Estimates, from a fitted model

Columns: ML-estimated enthalpy of formation ΔH_f [eV/atom]; ML-estimated shear modulus [GPa]; ML-estimated atomic volume Ω [Å³ per atom]
Gd3N4 | -1.45 71 14.8
Cs2 S3 Te1 | -0.89 6.9 36
Ag2 Br4 Zn1 | -0.78 5.9 29
Ag1 Si12 | 0.01 49.7 18.4
Ge3 Nd2 Pd10 Si4 | -0.77 48.1 16.3
MnMg6 | 0.04 26.2 21
Al1 As1 Cl1 H1 S4 | -0.63 9.9 22
Bi1 Cu3 | 0.06 31.2 15.8
DyEr2TaSn2O11 | -3.13 83 12.7
Er1 Lu1 O3 (Pnma, #62) | -3.90 82 13.4
chlorine pentafluoride | -0.71 5.1 15.0
Co3 F10 Hg1 Rb2 | -2.38 27.7 14.5
Mn3N1.8915Ga0.0585 (I4/mmm) | -0.42 89 10.5
O4 P1 | -1.34 9.4 15.0
KH3SO5 | -1.52 10.7 12.0
Au5 Bi1 Pt2 | -0.03 29.5 17.5
P3 Ru2 (I4/mmm, #139) | -0.58 118 14.3
Er0.98Nd0.02CoO2.985 | -2.67 104 10.2
Mo1 N3 Na3 | -0.47 26.9 15.2
LiCd2 (P6/mmm) | -0.20 20.0 19.9
Er2 K4 O11 Se2 | -2.23 36.5 15.2
Si1 Te8 Ti3 | -0.64 17.9 27
AsV2 | -0.52 78 14.1
Re0.93W0.07 | -0.02 172 14.7
Cu8 Sn1 Te6 | -0.17 21.1 22
Nd2 O7 Os2 | -2.39 75 12.6
Eu1 Rh1 S3 | -1.31 42.7 18.9
F6 K2 Mo1 | -2.92 14.6 15.7
Cl1 Eu3 O4 | -3.31 46.8 16.2
La5 Zn4 (Pnma, #62) | -0.29 18.4 28
tellurium diiodide | -0.09 7.6 40
Nb2 O9 Pt4 | -1.47 61 11.9